Rough figures, taken from calculations and perturbed at random.

With approximate r2SCAN, the Q_d for vacancy-assisted diffusion of substitutional Re on Ir sites in cubic iridium (Fm-3m, fcc) is about 5.4 eV.
For vacancy-assisted diffusion of substitutional W on Ni sites in cubic nickel (Fm-3m, fcc), we find the approximate r2SCAN Q_d to be about 2.70 eV.
Approximate r2SCAN predicts the Q_d for vacancy-assisted diffusion of substitutional Co on Ta sites in cubic elemental tantalum (Im-3m, bcc) to be 4.35 eV.
Next is vacancy-assisted diffusion of substitutional Ge on Ta sites in cubic elemental tantalum (Im-3m, bcc), where approximate r2SCAN puts the Q_d at 2.70 eV.
The predicted Q_d for vacancy-assisted diffusion of substitutional Ta on Co sites in hexagonal cobalt metal (P63/mmc, hcp), using approximate r2SCAN, is about 2.32 eV.
Question: For vacancy-assisted diffusion of substitutional Si on Ru sites in hexagonal elemental ruthenium (P63/mmc, hcp), what is the Q_d in approximate r2SCAN? Answer: about 4.35 eV.
With approximate r2SCAN, the Q_d for vacancy-assisted diffusion of substitutional Si on Nb sites in cubic columbium (Im-3m, bcc) is about 3.4 eV.
Turning to vacancy-assisted diffusion of substitutional Cr on Ir sites in cubic iridium (Fm-3m, fcc), the approximate r2SCAN Q_d amounts to about 4.78 eV.
Approximate r2SCAN | vacancy-assisted diffusion of substitutional vanadium on W sites in cubic wolfram (Im-3m, bcc) | Q_d | 5.56 eV
For vacancy-assisted diffusion of substitutional Si on Ta sites in cubic elemental tantalum (Im-3m, bcc), the approximate r2SCAN Q_d is 3.1 eV.
With exchange and correlation described by approximate r2SCAN, the Q_d for vacancy-assisted diffusion of substitutional Ag on Nb sites in cubic columbium (Im-3m, bcc) is 2.9 eV.
Within the approximate r2SCAN approximation, the Q_d for vacancy-assisted diffusion of substitutional Au on Ir sites in cubic iridium (Fm-3m, fcc) takes the value about 3.90 eV.
The approximate r2SCAN functional places the Q_d for vacancy-assisted diffusion of substitutional Ta on Ti sites in hexagonal titanium (P63/mmc, hcp) at about 2.7 eV.
For vacancy-assisted diffusion of substitutional Ni on Pt sites in cubic platinum (Fm-3m, fcc), we find the approximate r2SCAN Q_d to be about 1.98 eV.
